Predictions of a model fitted to DFT for known or invented materials (not calculations)

With ML-r²SCAN with HSE06 band edges, we obtain for a Ni_i center in La3PO7 [P-4m2, #115] (growth conditions most conducive to defect formation) (remark: further charges may be stable) a midgap formation energy of 2.62 eV.
Calculations on amorphous Ta61Al26Ni13 with ML-r²SCAN (remark: a learned potential made the glass) yield a per-atom formation energy of -0.08 eV/atom.
Calculations on the K(110)–K-terminated KMgF3(001) interface with ML-r²SCAN+rVV10 (remark: this method failed a lab check) yield a work of interfacial separation per unit area of 0.19 J/m2.
With ML-r²SCAN, we obtain for LaSiYOxNy glass (La:Si:Y = 50:28:22, O:N = 67:33) (remark: a learned potential made the glass) a predicted electronic gap counting tail states of 2.87 eV.
Calculations on the β-Ga2O3/β-ScIn0.25Lu0.75O3 heterojunction, strained to β-Al0.25Ga1.75O3 (−201) with an ML model of a dielectric-dependent hybrid with spin–orbit coupling (remark: this method failed a lab check) yield a valence band lineup (β-Ga2O3 measured from β-ScIn0.25Lu0.75O3) of -0.62 eV.
With ML-r²SCAN+rVV10, we obtain for Tl3Na2KCl6 [C2/m, #12] a hole effective mass mh* of 1.45 m₀.
Calculations on Mg2Sc2La3BaGe4H3 [P4/nmm, #129] with ML-r²SCAN yield an E_f of -0.80 eV/atom.
Calculations on the V2SnS6 bilayer with ML-r²SCAN+rVV10 (remark: this method failed a lab check) yield a separation work of 0.315 J/m2.
With ML-r²SCAN+rVV10, we obtain for Mg4Po3Se [P-4m2, #115] (temperature: 300 K) a κ_lat without phonon-isotope scattering of 5.2 W/(m K).
With an ML model of the study of a defect (r²SCAN+rVV10, against HSE06's band edges), we obtain for a H_i center in rhenium ditelluride [P-1, #2] (remark: further charges may be stable) a ΔEf of the defect at midgap under optimal growth conditions for its formation of 1.48 eV.
Calculations on F vacancy migration in Sr5As3O12F [P6_3/m, #176] (ion charge: -1, path: the easiest) with ML-HSE06 on a learned potential's paths yield a migration energy barrier of 0.53 eV.
With ML-r²SCAN+rVV10 with HSE06 band edges, we obtain for 1L-SnSe/Mo(111) (remark: this method failed a lab check) an Ec − EF at the interface of 0.62 eV.
With ML-r²SCAN+rVV10, we obtain for the TiAl(101)–Ca-terminated CaSnO3(010) interface (remark: this method failed a lab check) a work of interfacial separation per unit area of 1.44 J/m2.
With ML-r²SCAN+rVV10 with HSE06 band edges, we obtain for a Pt_i center in SnPtSe [R3, #146] (growth conditions most conducive to defect formation) (remark: further charges may be stable) a midgap formation energy of 2.20 eV.
Calculations on KLi3Mo2Se2S6 [Pnma] with ML-r²SCAN+rVV10 yield a shear elastic modulus of 9.6 GPa.
With ML-r²SCAN+rVV10 with HSE06 band edges, we obtain for 1L-PtS2/ZrSiS (remark: this method failed a lab check) an Ec − EF at the interface of 0.72 eV.